Task: estimate the ML-r2SCAN with HSE06 band edges result for a vacant selenium site in InAgSe2 (I-42d) (under the most favorable growth conditions for the defect) (remark: further charges may be stable).
Answer: formation energy with the Fermi level at midgap 1.60 eV